Output of a DFT surrogate for materials that may not exist

When SrLaGaS4 (C2/m, #12) is calculated with ML-r2SCAN+rVV10, the G-modulus is 23.8 GPa. We ran ML-r2SCAN+rVV10 on Cs2PaUSe4 (P2/m, #10) and found that its plasma energy is 1.14 eV. When the (0 0 1) surface of CsKYTi8Zr5Mg16 (P2/m, #10) is calculated with ML-r2SCAN, the work function φ is 2.07 eV. When Cu3Ni2Ga2 (C2/m, #12) is calculated with ML-r2SCAN, the E_f is -0.16 eV per atom. We ran ML-r2SCAN on Ir4AlSi3 (Im-3m, #229) and found that its E_f is -0.52 eV per atom. When Sc(0001) deposited on rutile-structured TiO2(110) is calculated with ML-r2SCAN+rVV10 (remark: this method failed a lab check), the work of separation is 3.88 J/m2. We ran ML-r2SCAN+rVV10 with HSE06 band edges on P replacing S in Rb2TeS (R3m, #160) (in the growth regime where the defect forms most readily) (remark: further charges may be stable) and found that its defect formation energy at mid-gap is 2.36 eV. When bilayer Ta3IrSe8 is calculated with ML-r2SCAN+rVV10 (remark: this method failed a lab check), the work of separation is 0.342 J/m2. When In on Cd's site in AgCdSiTe3 (Cm) is calculated with ML-r2SCAN with HSE06 band edges (remark: further charges may be stable), the (+1/0) thermodynamic transition level above the valence band edge is 1.05 eV. We ran ML-r2SCAN+rVV10 on H8C5NO5 (P2_1, #4) and found that its conduction-band effective mass is 7.5 mₑ. We ran ML-r2SCAN+rVV10 with HSE06 band edges on Fm-3m TiC(100) on Fdd2 TiP2S6(110) (remark: this method failed a lab check) and found that its n-type Schottky barrier height is 0.48 eV. We ran ML-r2SCAN+rVV10 on amorphous Bi69Ni31 oxide (remark: a learned potential made the glass) and found that its density (d) is 8.07 g/cm3. When BaCa2ZnS4 (Cmcm) (at 300 K) is calculated with ML-r2SCAN+rVV10, the isotopically pure κph is 3.4 W m-1 K-1. When a-Ga–Si–Se (12 at.% Ga, 5 at.% Si and 83 at.% Se) is calculated with ML-HSE06 (remark: a learned potential made the glass), the predicted band gap excluding tail states is 1.99 eV. When RbPaGeO5 (C2/c, #15) is calculated with ML-G0W0 with spin-orbit coupling, the predicted bandgap energy is 6.18 eV. When the (10-11) surface of Co5SiP2 (P3, #143) is calculated with ML-r2SCAN+rVV10, the surface energy σ is 2.17 J/m2.